Surrogate-model predictions

1. orthorhombic CaAg(010) deposited on hexagonal SrPd₅(0001): ML-estimated r²SCAN+rVV10 work per unit area to separate the interface into two free surfaces 3.08 J m⁻²